Surrogate-model predictions

The N_i–Lu_Ga center in wurtzite GaN [P63mc] was studied in ML-estimated DFT-HSE06, where its pair binding energy (positive if bound) for Lu_Ga^× + N_i^•• -> (Lu_Ga–N_i)^•• equals 0.2 eV.

Mn_i migration in anatase TiO2 (q = 0) was studied in ML-estimated DFT-r2SCAN, where its migration barrier equals 0.91 eV.

A complex of a substitutional vanadium dopant and a substitutional phosphorus dopant in diamond-cubic Ge [Fd-3m] was studied in ML-predicted DFT-HSE06, where its pair binding energy (positive if bound) for Fermi energy at the conduction band edge equals 0.72 eV.

The Ti_Hf–Ta_Hf center in monoclinic HfO2 [P21/c] was studied in ML-estimated DFT-HSE06, where its pair binding energy (positive if bound) for Ta_Hf^× + Ti_Hf′ -> (Ta_Hf–Ti_Hf)′ equals 0.12 eV.

Within surrogate DFT-HSE06, the V_Si–Ag_Si center in diamond cubic Si is found to have a pair binding energy (positive if bound) for neutral defects of 3.02 eV.

The S_As–P_Ga center in zinc blende GaAs [F-43m] was studied in ML-DFT-HSE06, where its pair binding energy (positive if bound) for P_Ga^× + S_As^• -> (P_Ga–S_As)^• equals 0.84 eV.

Lu migration by the vacancy mechanism in BN [F-43m] (zinc-blende, on B's site, paired with a vacancy of B, charge -3) was studied in ML-DFT-r2SCAN, where its migration barrier equals 3.64 eV.

Within surrogate DFT-HSE06, the Ge_Ga–B_Ga center in beta-Ga2O3 [C2/m] is found to have a pair binding energy (positive if bound) for Fermi energy at mid-gap of 0.08 eV.